Estimates, from a fitted model

# ML-estimated thermal expansion coefficient [10⁻⁶/K]; ML-estimated energy of formation [eV/atom]; ML-estimated bulk modulus K [gigapascals]; ML-estimated thermal conductivity [W/(m K)]; ML-estimated average atomic volume [Å³]
barium nitride (Ba3N2): 16.0 -0.67 36.7 1.12 28
Ca4DyGa3O10: 7.6 -3.0 112 2.42 13.8
NbTmO4: 8.6 -3.5 177 2.90 12.0
YFeN2: 8.4 -1.1 153 14.2 12.9
Cs2Ge3O7: 14.4 -2.1 44.6 2.27 17.8
SrFe(SiO3)2: 10.2 -3.0 108 3.13 12.0
ZrN0.819O0.091: 8.1 -2.0 220 24.7 12.5
Mn0.97Zn0.03O: 12.2 -2.0 151 6.4 11.1
Mn3Al2Ge3O12 garnet: 6.3 -2.4 171 3.96 10.4
FeMoO3.8S0.2: 8.6 -1.8 73 2.22 14.5
Ti3Si0.35Ge0.65C2 (P6_3/mmc): 9.1 -0.9 176 32.5 12.2
Sr4HfN4: 11.9 -1.1 79 2.16 19.5
RbAs4BrO6: 24.0 -1.5 23.1 2.10 18.5
ErNi2B2N: 8.7 -0.77 205 22.7 10.5
Tb2Se3: 13.0 -2.1 75 1.36 25
Cs6SbAs: 39.4 -0.51 12.8 0.407 47
Ca3ZnO4: 13.2 -2.9 122 5.6 12.9
BaV2GeO8: 7.8 -2.5 60 2.76 14.4
Rh0.15Ir0.85: 6.8 0.00 334 136 14.1
Fe2C0.204N0.4452O0.1908: 14.3 -0.17 178 5.2 10.3
Ba3Ir3W2O15: 8.6 -2.0 109 2.15 14.0
Ta0.15Nb0.85Br5: 32.0 -1.0 10.7 0.74 31
Ho2Tc2O7: 7.8 -2.8 186 3.22 12.0
Pt2.2Zr2.8Sb3: 8.0 -1.1 129 8.2 22